README: all listed values are machine-learned estimates of what the stated method would give and should not be cited as calculations or measurements. Some random noise has been added.

Checked the ML-HSE06 neutral-pair binding energy (positive when the pair is more stable than its separate neutral parts) for Zn substituting for Te with the Cu adatom as its nearest neighbour in monolayer MoTe2 and got about 1.0 eV.
The pair binding energy (neutral charge states, negative if unbound) for ZnO (P63mc) containing the Ru-on-Zn substitution and one P atom in place of a host Zn atom as nearest neighbours, according to ML-HSE06, is 1.0 eV.
System: an extra W atom between lattice sites in the first coordination shell of La on the Si sublattice in ZrSiO4; functional: ML-HSE06; binding energy (drop in energy from two distant neutral defects to one neutral pair): 6.0 eV.
We report the ML-HSE06 pair binding energy (neutral charge states, negative if unbound) for C occupying one O site directly beside one H atom in place of a host O atom in ZrO2 as 0.3 eV.
Modelling a single H interstitial in the first coordination shell of Si on the O sublattice in quartz-type GeO2 with ML-HSE06, one finds that the binding energy (drop in energy from two distant neutral defects to one neutral pair) is 2.8 eV.
The ML-HSE06 prediction for the pair binding energy (neutral charge states, negative if unbound) of interstitial Ta and an extra Mn atom between lattice sites on neighbouring sites in Si2N2O (Cmc21) is about 3.3 eV.
According to ML-HSE06, the binding energy (cost of moving the two defects far apart, all species neutral) for interstitial F immediately neighbouring substitutional Ti on the N site in orthorhombic Si2N2O equals about 3.10 eV.
Here the binding energy (separated minus paired, all defects neutral) for vanadium at an interstitial site in the first coordination shell of a single W interstitial in monoclinic HfO2 is given by ML-HSE06 as about 0.5 eV.
According to ML-HSE06, the defect binding energy (pair and separate parts all uncharged, positive means bound) for a defect pair in GaAs (F-43m) with the N_As substitutional defect next to substitutional Pt on the Ga site equals about 0.11 eV.
Modelling the first-neighbour pair formed by the Sb vacancy and the Zn_Ga substitutional defect in zinc-blende GaSb with ML-HSE06, one finds that the neutral-pair binding energy (positive when the pair is more stable than its separate neutral parts) is 0.77 eV.
In this work, the defect binding energy (pair and separate parts all uncharged, positive means bound) for a defect pair in SrTiO3 with the B_Sr substitutional defect next to the Ti monovacancy at the ML-HSE06 level is 4.18 eV.
Note that the ML-HSE06 binding energy (separated minus paired, all defects neutral) for zinc-blende AlAs containing interstitial Nb and a single W interstitial as nearest neighbours is 1.7 eV.
Next is one As atom in place of a host Si atom and Pd occupying one Hf site on neighbouring sites in HfSiO4 (I41/amd), where ML-HSE06 puts the binding energy (cost of moving the two defects far apart, all species neutral) at 5.96 eV.
For S at a site normally held by P adjacent to the Au_i defect in zinc-blende GaP (remark: all defects neutral), the ML-HSE06 defect-pair binding energy is 1.07 eV.
